Crystal & Space group & Method & Birefringence at long wavelengths \\
\hline
V3CoP3O15 & P4_2mc & ML-r2SCAN+U shifted to the HSE06 gap & 0.067 \\
Ag2HgSiS4 & I-42m & ML-r2SCAN shifted to the HSE06 gap & 0.085 \\